Surrogate-model predictions for possibly hypothetical materials:

ML-r2SCAN+rVV10 run on Sr3AlBi3 (R32) finished: mean electron mass = 0.47 m_e
ML-r2SCAN+rVV10 run on Tl2SnHCl3 (I4mm) finished: mean electron mass = 0.35 m_e
ML-r2SCAN+rVV10 run on PbLa2Br8 (Cm) finished: mean electron mass = 7.5 m_e
ML-HSE06 with spin-orbit coupling where it matters, over all directions run on Sr6Te3Se2S (P2/c), carriers: electrons finished: mean electron mass = 0.39 m_e